Surrogate-model predictions

Crystal, Space group, System, Method, Result
α-quartz SiO2, P3221, Li on Si's site next to S on O's site, surrogate HSE06, binding energy E_b (energy cost of separating the pair) for (Li_{Si}-S_{O})′′′ formed from Li_{Si}′′′ + S_{O}× 0.96 eV
diamond-cubic Ge, Fd-3m, Zn on Ge's site next to interstitial H, surrogate HSE06, binding energy E_b (energy cost of separating the pair) for (Zn_{Ge}-H_{i})′ formed from Zn_{Ge}′′ + H_{i}• 1.1 eV